Surrogate-model predictions

Calculations on the silver-cadmium pair (AgGa–CdGa) in GaN with ML-estimated HSE06 hybrid DFT (remark: shallow levels aren't counted) yield a (0/+1) charge transition level above the VBM of 0.08 eV. Calculations on the gallium-sodium pair (Ga_Zr–Na_i) in monoclinic ZrO2 (space group P2_1/c) with ML-HSE06 hybrid DFT yield a binding energy of the complex (positive if bound) for E_F at midgap of 0.83 eV. Calculations on the germanium-magnesium pair (GeSi–MgSi) in 3C-SiC with estimated HSE06 hybrid DFT yield a binding energy of the complex (positive if bound) for neutral defects of -0.06 eV. With ML-HSE06 hybrid DFT, we obtain for the gallium-lithium pair (Ga_Hf–Li_i) in ordered Hf0.5Zr0.5O2 (space group Pc) (an ordered alloy) a binding energy of the complex (positive if bound) for E_F at the CBM of 0.48 eV. With ML-estimated HSE06 hybrid DFT, we obtain for C on Si's site next to interstitial Be in zinc-blende SiGe (space group F-43m) (an ordered alloy) a binding energy of the complex (positive if bound) for C_Si (q = 0) + Be_i (q = 0) -> (C_Si–Be_i) (q = 0) of 0.67 eV. Calculations on the bismuth-chromium pair (Bi_Si–Cr_i) in Si with surrogate HSE06 hybrid DFT (remark: shallow levels aren't counted) yield a (+1/+2) charge transition level below the CBM of 0.61 eV. Calculations on Cd on Si's site next to Mg on Si's site in beta-Si3N4 (space group P63/m) with surrogate HSE06 hybrid DFT yield a binding energy of the complex (positive if bound) for Cd_Si (q = 0) + Mg_Si (q = -1) -> (Cd_Si–Mg_Si) (q = -1) of 0.73 eV. With ML-estimated HSE06 hybrid DFT, we obtain for the iron-oxygen pair (FeAl–OAl) in alpha-Al2O3 (space group R-3c) a binding energy of the complex (positive if bound) for Fe_Al (q = 0) + O_Al (q = -1) -> (Fe_Al–O_Al) (q = -1) of 0.98 eV. Calculations on the arsenic-indium pair (AsZn–InZn) in ZnTe with surrogate HSE06 hybrid DFT yield a binding energy of the complex (positive if bound) for As_Zn (q = -1) + In_Zn (q = +1) -> (As_Zn–In_Zn) (q = 0) of 0.48 eV. With ML-estimated HSE06 hybrid DFT, we obtain for the arsenic-sulfur pair (AsAl–SN) in AlN a binding energy of the complex (positive if bound) for neutral defects of 1.69 eV. With ML-predicted HSE06 hybrid DFT, we obtain for interstitial palladium (Pd_i) diffusion in Ge (singly positive) a migration barrier of 0.15 eV. With ML-predicted HSE06 hybrid DFT, we obtain for Ca on Ge's site next to Sb on Ge's site in rutile GeO2 (space group P42/mnm) a binding energy of the complex (positive if bound) for Ca_Ge (q = 0) + Sb_Ge (q = +1) -> (Ca_Ge–Sb_Ge) (q = +1) of 0.29 eV.